Estimated by a model fitted to DFT

{"formula": "ZnTe", "sg": "F-43m", "case": "Be on the Zn sublattice adjacent to interstitial K", "xc": "ML-predicted HSE06", "binding energy (Fermi level at the conduction band's bottom) [eV]": 0.08}